PaNbO5 (P2221, no. 17), point defect Fe_Pa, Δμ at the growth limit of lowest defect ΔHf
functional: ML-r2SCAN with HSE06 band edges
remark: further charges may be stable
formation energy with Fermi level in mid gap: 1.4 eV

magnesium scandium sulfide (MgSc2S4) (P1, no. 1), point defect V_Mg, Δμ at the growth limit of lowest defect ΔHf
functional: ML-r2SCAN with HSE06 band edges
remark: further charges may be stable
formation energy with Fermi level in mid gap: 1.2 eV